{"formula": "amorphous W0.51N0.49", "xc": "ML-r²SCAN", "remark": "a learned potential made the glass", "density [g/cm^3]": 13.27}
{"formula": "amorphous Ti86Zr8B6", "xc": "ML-r²SCAN", "remark": "a learned potential made the glass", "density [g/cm^3]": 4.80}